Approximate values from a learned model for possibly hypothetical materials:

MgSe/In$_{0.5}$Al$_{0.5}$As$_{0.5}$P$_{0.5}$ heterostructure (substrate: InP(001))
functional: ML-HSE06 + spin-orbit coupling
estimated second layer's gap: 1.80 eV

In0.125Ga0.875As0.625Sb0.375/In0.1875Ga0.8125As0.6875Sb0.3125 on InP(001)
functional: ML-HSE06 + spin-orbit coupling
estimated second layer's gap: 0.549 eV

Hg0.6875Mg0.3125Te/CdTe on Hg0.625Mg0.375Te(001)
functional: ML-HSE06 + spin-orbit coupling
estimated second layer's gap: 1.27 eV

In$_x$Ga$_{1-x}$P (x = 0.5)/Si$_{0.1875}$Ge$_{0.6875}$Sn$_{0.125}$ heterostructure (substrate: GaAs(110))
functional: ML-HSE06 + spin-orbit coupling
estimated second layer's gap: 0.527 eV

Si/Ge$_{1-x}$Sn$_x$ (x = 0.09375) heterostructure (substrate: In$_{0.75}$Ga$_{0.25}$P(110))
functional: ML-HSE06 + spin-orbit coupling
estimated second layer's gap: 0.284 eV

Al$_{0.125}$Ga$_{0.875}$As$_{0.5625}$Sb$_{0.4375}$/CdS$_{1-x}$Te$_x$ (x = 0.3125) heterostructure (substrate: InP(001))
functional: ML-HSE06 + spin-orbit coupling
estimated second layer's gap: 1.24 eV

In$_{0.375}$Ga$_{0.625}$As$_{0.125}$Sb$_{0.875}$/AlSb heterostructure (substrate: CdS(001))
functional: ML-HSE06 + spin-orbit coupling
estimated second layer's gap: 1.09 eV

In0.75Ga0.25As/InAs0.125P0.75Sb0.125 on GaAs(110)
functional: ML-HSE06 + spin-orbit coupling
estimated second layer's gap: 0.80 eV